Compound  Symmetry  Case  Functional  Remark  Result
stack of two MoLi2Se4 monolayers  -  -  ML-r²SCAN+rVV10  this method failed a lab check  work of separation W_sep 0.233 J/m2
GaO6V4  Amm2  -  ML-r²SCAN+U+rVV10  -  shear modulus 78 GPa
AuGa3Mg2Zn4  P-4m2  -  ML-r²SCAN  -  estimated VBM–CBM gap 0.00 eV
BaIr2Au3  P6/mmm  (21-31) surface  ML-r²SCAN  -  workfunction 4.01 eV
CdCu2Se4Si  Pmn21  As(Se) defect  ML-DD-RSH-CAM  further charges may be stable  charge-state transition level (0/-1) referenced to the VBM 1.04 eV
amorphous (HfO2)0.539(TiO2)0.258(Ta2O5)0.124(ZrO2)0.079  -  -  ML-r²SCAN+rVV10  a learned potential made the glass  formation energy E_f -3.47 eV per atom
BaInFe3Pd22  Pm  (100) surface  ML-r²SCAN  -  workfunction 4.05 eV
β-(AlxGa1−x)2O3 (x = 0.75)/β-Al0.25In0.25Ga1.5O3 heterojunction on a (−201) β-Ga2O3 substrate  -  -  an ML model of a dielectric-dependent hybrid + SOC  this method failed a lab check  valence-band edge of the first layer above that of the second layer -0.48 eV
Ba2AlTaO6 (barium aluminum tantalate)  P-3m1  -  ML-PBE0  -  estimated VBM–CBM gap 5.69 eV
ZnxCd1−xS (x = 0.4375)/In0.25Al0.75As0.625Sb0.375 heterojunction on a (001) GaAs substrate  -  -  ML-HSE06 + SOC  this method failed a lab check  valence-band edge of the first layer above that of the second layer -1.87 eV
CHf4O3  Pm-3m  -  ML-DFT-LDA  -  shear modulus 113 GPa
Ag6Cl8Ni  Pmmn  -  ML-r²SCAN+U  -  me* 2.30 m₀
barium titanate/BaTixGe1−xO3 (x = 0.75) heterojunction on a (001) PbSnO3 substrate  -  -  an ML model of a dielectric-dependent hybrid + SOC  this method failed a lab check  conduction-band edge of the second layer above that of the first layer 0.02 eV
amorphous (TiO2)0.942(Y2O3)0.058  -  -  ML-r²SCAN  a learned potential made the glass  low-frequency dielectric constant 30.8
molybdenum(110) contact to 1L-ZrS2  -  -  ML-r²SCAN+rVV10  -  work of adhesion W_adh for rigid separation 2.50 J/m2
film of silver(111) on bixbyite-structured scandium oxide (110)  -  -  ML-r²SCAN+rVV10 with HSE06 band edges  -  ΦBn 2.60 eV
MoO3Y  Pnma  (1 2 1)-oriented surface  an ML model of the study of adsorption in HSE06+D4 (starting from r²SCAN's structures)  -  adsorption energy of hydrogen from HSE06 with the D4 dispersion correction -1.26 eV
AlAs1−xPx (x = 0.25)/AlAs1−xPx (x = 0.1875) heterojunction on a (001) GaP substrate  -  -  ML-HSE06 + SOC  this method failed a lab check  conduction-band edge of the second layer above that of the first layer 0.00 eV
Sr3Al2In3Ga4Sn3  P4/nmm  -  ML-r²SCAN  -  formation energy per atom -0.33 eV per atom
palladium(100)/rubidium auride oxide (110) interface  -  -  ML-r²SCAN+rVV10 with HSE06 band edges  this method failed a lab check  ΦBn 0.64 eV
B2SrTe4  Pbcn  -  ML-HSE  -  estimated VBM–CBM gap 1.65 eV
Mg2Pt2ScV14  Pmma  -  ML-r²SCAN  -  resistivity ρ at 300 K 100 micro-ohm cm
film of CuAu(101) on Ca-terminated orthorhombic perovskite-structured calcium titanate (010)  -  -  ML-r²SCAN+rVV10 with HSE06 band edges  -  ΦBn 1.47 eV
CdSe (cadmium selenide)  P63mc  N(Se) defect  ML-r²SCAN with HSE06 band edges  further charges may be stable  charge-state transition level (0/-1) referenced to the VBM 0.19 eV